Learned estimates of DFT results for possibly hypothetical materials (not calculations):

InAsSb (Sb content 6.25%)/In0.1875Al0.8125As0.1875Sb0.8125 heterojunction, strained to InP (001) | ML-HSE06 with spin–orbit coupling (remark: this method failed a lab check) | valence band offset (InAs0.9375Sb0.0625 relative to In0.1875Al0.8125As0.1875Sb0.8125) -0.21 eV
a-ZrO2/Sr3Zn interface | ML-r²SCAN (remark: a learned potential made the glass; this method failed a lab check) | WF_eff 3.54 eV